At the ML-HSE06 + spin-orbit coupling level, the AlPSb (25% Sb)–In0.5625Al0.25Ga0.1875P heterointerface, coherently strained to (001)-oriented Ge (remark: this method failed a lab check) shows a conduction band discontinuity ΔEc (positive if higher in In0.5625Al0.25Ga0.1875P) of 0.38 eV.

According to ML-r2SCAN, Cs3Ga2(PO4)3 (Pna21) has a ΔHf of -2.42 eV per atom.

At the ML-r2SCAN level, LaGdLu2As2H6O6 (R3m) shows a hole effective mass mh* of 1.12 m_0.

At the ML-r2SCAN level, a (151)-oriented surface of orthorhombic Au5Pd6Pt (Cmmm, orthorhombic) shows a surface energy of 1.40 J m-2.

According to ML-r2SCAN, a (100)-oriented surface of orthorhombic Sb3W (Pnma, orthorhombic) has a surface energy of 0.56 J m-2.

According to ML-r2SCAN+rVV10, Fe(110) on CuAl2-type Ta2Si(112) (remark: this method failed a lab check) has an interface separation energy of 4.33 J m-2.

According to ML-HSE06, the (100) surface of KBaNb2O6F (Immm) (from the bulk band edges) has a valence band maximum below the vacuum level of 5.84 eV.

According to ML-r2SCAN, cyclotriborazane (B3H12N3) (remark: without LO-TO splitting) has a highest optical phonon frequency at Γ of 3486 1/cm.

At the ML-r2SCAN level, amorphous In94Co6 oxide (remark: a learned potential made the glass) shows a total dielectric constant (electronic + ionic) of 16.1.

At the ML-r2SCAN+rVV10 level, monoclinic C6H3Ag2N3O7 (P21, monoclinic) shows a hole effective mass mh* of 6.1 m_0.

According to ML-r2SCAN+rVV10, MnTiO3(0001) [R-3] covered by Sr(0001) [P63/mmc] (remark: this method failed a lab check) has a work of separation per unit area of 1.84 J m-2.

At the ML-HSE06 + spin-orbit coupling level, the In0.625Ga0.375As0.875Sb0.125–In0.125Ga0.875As0.25P0.75 heterointerface, coherently strained to (110)-oriented AlAs (remark: this method failed a lab check) shows a valence band discontinuity ΔEv (positive if higher in In0.625Ga0.375As0.875Sb0.125) of 0.72 eV.

According to ML-HSE06 + spin-orbit coupling, AlAs/Si0.25Ge0.75 on Ge(110) (remark: this method failed a lab check) has a conduction band discontinuity ΔEc (positive if higher in Si0.25Ge0.75) of -0.02 eV.

According to ML-r2SCAN+rVV10, Be(0001) on Co2Si-type Ni2Si(100) (remark: this method failed a lab check) has an interface separation energy of 3.37 J m-2.

According to an ML model of a dielectric-dependent hybrid + spin-orbit coupling, BiScO3/YSc0.75In0.25O3 on PbZr0.25Ti0.75O3(001) (remark: this method failed a lab check) has a valence band discontinuity ΔEv (positive if higher in BiScO3) of 0.91 eV.

According to ML-r2SCAN+U, triclinic Bi4Mo3O12 (P-1, triclinic) has a shear modulus of 51 GPa.